formula & space group & case & theory & remark & result \\
\hline
Ag$_{3}$Fr$_{6}$KO$_{36}$Ti$_{16}$ & Cmc2$_{1}$ & - & ML-DFT (r2SCAN) & - & predicted band gap 1.88 eV \\
tetragonal YMnCoGe2 & I-4m2, no. 119 & pair of Mn_Co and Co_Mn antisite defects, charge: 0 & ML-DFT (r2SCAN) & - & formation energy of a close antisite pair 0.30 eV \\
silicon aluminum phosphorus oxide glass (Si$_{0.86}$Al$_{0.11}$P$_{0.03}$O$_{1.96}$) & - & - & ML-r2SCAN with HSE06's shift & a learned potential made the glass; this method failed a lab check & predicted band gap energy by the Tauc method 7.46 eV \\
CN$_{2}$Na$_{2}$ & C2/m & - & ML-DFT (r2SCAN) & - & optical dielectric constant 2.66 \\